Rough figures, taken from calculations and perturbed at random

- wurtzite GaN, As on the N sublattice paired with Sc occupying one Ga site at nearest-neighbour distance: approximate HSE06 association energy for As_N(0) + Sc_Ga(0) → As_N–Sc_Ga(0) -0.46 eV
- Si2N2O [Cmc21], C at a N site beside a B_Si substitution: approximate HSE06 (remark: B_Si–C_N(+2) has rearranged away from the named sites; the host may rearrange around B_Si–C_N(+2); B_Si–C_N can rearrange into a lower defect) Fermi-level-dependent binding energy at the valence band's top 2.17 eV
- β-Ga2O3, Ca on Ga's site next to In on Ga's site: approximate HSE06 neutral binding energy 0.11 eV
- cubic GaP, S on P's site next to a vacancy of P: approximate HSE06 (remark: S_P–v_P can rearrange into a lower defect; v_P can rearrange into a lower defect) complex binding energy with E_F at the valence band's top -0.55 eV
- monoclinic ZrO2, Ga_Zr-Sc_Zr complex: approximate HSE06 binding energy of the pair in charge state -2 -0.16 eV
- bixbyite In2O3 [Ia-3], nearest-neighbor pair of interstitial H and Hf at an In site: approximate HSE06 binding energy, neutral complex from neutral partners -0.23 eV
- 2H-WSe2 [P63/mmc], P on the Se site next to a missing W atom: approximate HSE06 (remark: P_Se–v_W can rearrange into a lower defect) complex binding energy, P_Se(-1) + v_W(0) → P_Se–v_W(-1) 0.66 eV
- sphalerite (ZnS), Na on Zn's site next to interstitial H: approximate HSE06 binding energy in the neutral charge state 3.57 eV
- zinc-blende AlAs, complex of the As vacancy and the O-on-As substitution at nearest-neighbour separation: approximate HSE06 (remark: the host may rearrange around O_As–v_As(+2); O_As–v_As can rearrange into a lower defect) binding energy associated with O_As(+1) + v_As(+1) → O_As–v_As(+2) 0.4 eV
- MgO [Fm-3m], nearest-neighbor pair of substitutional N on the O sublattice and Ga substituting for Mg: approximate HSE06 neutral complex dissociation energy 4.86 eV
- B4 ZnO, complex of an Ag_Zn substitution and magnesium in place of one zinc atom: approximate HSE06 equilibrium binding energy at mid-gap -0.1 eV
- InGaZnO4 [P2/m], empty Zn lattice site and the Hf_In substitutional defect side by side, an ordered alloy: approximate HSE06 (remark: the host may rearrange around Hf_In–v_Zn(+2); a lower state of Hf_In–v_Zn(+2) may be missing; the host may rearrange around v_Zn(+1); a lower state of v_Zn(+1) may be missing) pair binding energy for a Fermi level at the valence band's top -0.7 eV